Surrogate-model predictions

According to ML-estimated HSE06, a nearest-neighbor pair of a Li_Al substitution and a Fe_Al substitution in α-Al2O3 (remark: shallow levels aren't counted) has a transition level above valence band (+2/+1) of 0.36 eV.
According to ML-HSE06, the 1NN complex of an extra Cl atom between lattice sites with one Si atom in place of a host N atom in wurtzite GaN (space group P63mc) has a binding energy when E_F lies at the conduction band's bottom of 0.09 eV.
According to surrogate HSE06, Cd on Hf's site next to Ta on Hf's site in monoclinic HfO2 (space group P21/c) (remark: shallow levels aren't counted) has a transition level above valence band (0/-1) of 0.93 eV.